# Output of a DFT surrogate for known or invented materials

Crystal  Space group  Functional  ΔE_C (RPBE) [eV]
TiHf12B3C4(31-1) surface  C2/m, monoclinic  ML-RPBE  0.16